Surrogate-model predictions

- P4/mbm Ta3B2(110) on Fm-3m Pd(110): estimated r²SCAN+rVV10 interfacial work of separation 5.2 J/m²
- P-31m PbSb2O6(11-20) on Pnma Sr2Si(100): estimated r²SCAN+rVV10 interfacial work of separation 2.2 J/m²
- Imm2 Cu2SnTe3(121) on Pm-3m Pd3Sn(111): estimated r²SCAN+rVV10 interfacial work of separation 1.5 J/m²
- monoclinic MoO₂(100)/PtSe₂(0001): estimated r²SCAN+rVV10 interfacial work of separation 0.5 J/m²
- Pm-3m RuAl(110) on Pnma SrZrO3(010): estimated r²SCAN+rVV10 (remark: this method failed a lab check: work of separation) interfacial work of separation 1.6 J/m²
- Ag(001)/NbC(110) (rock salt type) interface: estimated r²SCAN+rVV10 (remark: this method has passed no lab check, and failed one on pairs that react) interfacial work of separation 2.4 J/m²
- P21/c Co2Al9(001) on Pa-3 RuSe2(100): estimated r²SCAN+rVV10 (remark: this method failed a lab check: work of separation) interfacial work of separation 1.9 J/m²
- GaAs(111)B/GaP(111)B: estimated r²SCAN+rVV10 interfacial work of separation 1.5 J/m²